Estimates for ideal, clean interfaces

surrogate r²SCAN+rVV10 run on R-3c Ni3C(10-14) on C2/m NbAs2(20-1) finished: work of separation = 3.28 J/m²
surrogate r²SCAN+rVV10 run on I4/mmm In(101) on I-4 BPO4(100) (remark: this method failed a lab check: work of separation) finished: work of separation = 0.3 J/m²